ML-DFT (r2SCAN) predicts that ScRu4ZnAg2 (P4/mmm) has an imaginary dielectric function ε_2 (interband only) at 1.5 eV of 40.1.

ML-DFT (r2SCAN) predicts that Ca4Zn2Sn5 (P2/m) has an imaginary dielectric function ε_2 (interband only) at 2 eV of 17.0.